Compound, Symmetry, System, Functional, Remark, Result
Ge3N4, P63/m, N on Ge's site, ML-HSE06, further charges may be stable, acceptor ionization energy (0/-1) 1.93 eV
TiNb₂B₆, Immm, -, ML-r²SCAN, -, predicted bandgap 0.00 eV
"FeSb deposited on a-Al₂O₃, with 7 O/nm² at the interface", -, -, ML-r²SCAN, a learned potential made the glass, unrelaxed work of separation 1.57 J m-2
film of Nb₂B₃(010) [Cmcm] on K₃AuO(110) [Pm-3m], -, -, ML-r2SCAN+rVV10 with HSE06 band edges, this method failed a lab check, Schottky barrier height for electrons -0.08 eV
Sr₂Mg₁₇, R-3m, -, ML-r²SCAN, -, bulk elastic modulus 34.1 GPa
RaInCu₂SF₇, Fmm2, -, ML-r2SCAN and HSE06, -, high-frequency dielectric constant 2.99
Ba₄Sr₂Mn₆Si₃O₂₄(1-14) slab, P-1, from the bulk band edges, ML-r2SCAN+U, -, ionisation energy 5.99 eV
CdS, F-43m, "interstitial Cd (Cdᵢ) diffusion, ion charge: 2, path: the easiest", ML-HSE06 on a learned potential's paths, -, E_mig 0.62 eV